Neural-network predictions for real and hypothetical materials (not simulated directly):

Compound, Space group, Method, Predicted energy band gap [eV]
SiSn2Th3, #62, ML-r2SCAN, 0.00